Machine-learning estimates, not calculations

α-aluminum oxide, In_Al–C_i | ML-estimated HSE06 (remark: shallow levels aren't counted) | transition level above valence band (+1/0) 3.86 eV